Estimates for ideal, clean interfaces

monoclinic TaSe$_{3}$ (001) on top of hexagonal NiAs (10$\bar{1}$0) was studied in ML-estimated r2SCAN+rVV10, where its work of separation per unit area equals 0.82 J m⁻².
hexagonal PbI$_{2}$ (0001) [4H polytype] on top of tetragonal TeO$_{2}$ (110) was studied in ML-estimated r2SCAN+rVV10, where its work of separation per unit area equals 0.19 J m⁻².
trigonal TiTe$_{2}$ (0001) on top of orthorhombic RuB$_{2}$ (100) was studied in ML-estimated r2SCAN+rVV10, where its work of separation per unit area equals 0.94 J m⁻².
R-3 In6WO12(0001) on P63/mmc MoS2(0001) was studied in ML-estimated r2SCAN+rVV10, where its work of separation per unit area equals 0.37 J m⁻².
orthorhombic CrSBr (001) on top of cubic BAs (110) was studied in ML-estimated r2SCAN+rVV10, where its work of separation per unit area equals 0.31 J m⁻².
Within ML-estimated r2SCAN+rVV10, cubic LuS (100) on top of rhombohedral MgCN$_{2}$ (01$\bar{1}$2) (remark: this method failed a lab check: work of separation) is found to have a work of separation per unit area of 0.71 J m⁻².
hexagonal MgB$_{2}$ (10$\bar{1}$1) on top of rhombohedral Ba$_{2}$BiSbO$_{6}$ (11$\bar{2}$0) was studied in ML-estimated r2SCAN+rVV10 (remark: this method failed a lab check: work of separation), where its work of separation per unit area equals 2.5 J m⁻².
Within ML-estimated r2SCAN+rVV10, orthorhombic PtSi (100) on top of cubic TaC (100) is found to have a work of separation per unit area of 2.4 J m⁻².
Within ML-estimated r2SCAN+rVV10, tetragonal InGaP$_{2}$ (112) [zincblende (110)] on top of cubic BP (110) is found to have a work of separation per unit area of 1.71 J m⁻².
Within ML-estimated r2SCAN+rVV10, hexagonal HfB$_{2}$ (11$\bar{2}$0) on top of tetragonal CoSn$_{2}$ (101) is found to have a work of separation per unit area of 2.23 J m⁻².
P42/mnm CrO2(100) on Im-3m Ta(110) was studied in ML-estimated r2SCAN+rVV10, where its work of separation per unit area equals 3.93 J m⁻².
P-4m2 HgCdTe2(112) [zincblende (110)] on P-3m1 SrMg2N2(0001) was studied in ML-estimated r2SCAN+rVV10, where its work of separation per unit area equals 0.51 J m⁻².